# Neural-network predictions for possibly hypothetical materials (not calculations)

When orthorhombic B8As5P3 (Pnma) is calculated with ML-DFT-r2SCAN, the formation energy is -0.19 eV atom⁻¹.
When tetragonal Rb2Cu4Bi3B3F28 (I422) is calculated with ML-DFT-r2SCAN, the valence-band hole effective mass is 22.3 m_e.